Surrogate-model predictions

## tetragonal MgGeP$_{2}$(001) deposited on trigonal CaCd$_{2}$Sb$_{2}$(0001)
surrogate r2SCAN+rVV10 results
ideal work of separation: 0.91 J/m2

## I4/mmm In(001) on P6/mmm ThNi2(10-10)
surrogate r2SCAN+rVV10 results
ideal work of separation: 3.14 J/m2

## cubic Cu(111) deposited on hexagonal LiNbO$_{2}$(0001)
surrogate r2SCAN+rVV10 results
remark: this method failed a lab check: work of separation
ideal work of separation: 1.06 J/m2

## W(110) on RuO2(110) (rutile structure)
surrogate r2SCAN+rVV10 results
remark: this method has passed no lab check, and failed one on pairs that react
ideal work of separation: 4.13 J/m2